The (0001) surface of WS2 (P63/mmc) (from the bulk band edges) was studied in ML-HSE06, where its ionisation energy equals 5.49 eV.

Within an ML model of the study of adsorption in HSE06+D4 (starting from r2SCAN's structures), the (103) surface plane of tetragonal VNi2Zn (P4/mmm, #123) is found to have a F adsorption energy (HSE06+D4) of -1.87 eV.

As0.42Se0.28Te0.19Al0.11 glass was studied in ML-r2SCAN+D3 (remark: a learned potential made the glass), where its energy of formation (E_form) equals -0.12 eV per atom.

Within ML-r2SCAN, the (001) surface plane of tetragonal LiAu7Ga2 (I4/mmm, #139) is found to have a surface energy of 0.82 J m⁻².

2L-AlMgO3 was studied in ML-r2SCAN+rVV10 (remark: this method failed a lab check), where its work of separation W_sep equals 0.378 J m⁻².

FeSi3 on amorphous SiO2 was studied in ML-r2SCAN (remark: a learned potential made the glass; this method failed a lab check), where its effective metal work function equals 4.34 eV.

Within ML-r2SCAN, AcSc(BO3)2 (C2/c) is found to have a modulus of rigidity of 55 GPa.

The (20-5) surface plane of monoclinic Cr7N (C2/m, #12) was studied in ML-r2SCAN, where its vacuum work function equals 4.21 eV.

Within ML-r2SCAN, α-FeSi2 on InAlAs2(001) is found to have an interface energy per unit area of 1.87 J m⁻².

amorphous Zr51Si28Co21 oxide was studied in ML-r2SCAN (remark: a learned potential made the glass), where its static relative permittivity ε_r equals 14.4.

Within ML-r2SCAN, orthorhombic Y4AsSe3 (Cmmm, #65) is found to have a modulus of rigidity of 46.8 GPa.

Within ML-PBEsol, hexagonal TaFe2Mn3 (P6/mmm, #191) is found to have a modulus of rigidity of 119 GPa.